Estimates for ideal, clean interfaces

Formula	Method	Remark	Work of separation [J/m²]
Pm-3m AuZn(100) on R-3m Ba3Nb2O8(0001)	ML-estimated r2SCAN+rVV10	this method failed a lab check: work of separation	0.49
YNi2(111)/ScB12(111)	ML-estimated r2SCAN+rVV10	-	5.51